Learned estimates of DFT results for materials that may not exist (not calculations):

When monoclinic Ac2FeP2S (space group No. 12) is calculated with ML-r²SCAN, the estimated minimum direct energy gap is 0.4 eV. We ran ML-HSE on SrZrGeO5 (space group C2/c) and found that its estimated minimum direct energy gap is 5.6 eV. We ran ML-HSE on orthorhombic RbY2AgS4 (space group No. 63) and found that its estimated minimum direct energy gap is 2.4 eV. We ran ML-r²SCAN on trigonal Ni3Zn3(TeSe6)(PSe4)2 (space group No. 150) and found that its estimated minimum direct energy gap is 0.9 eV.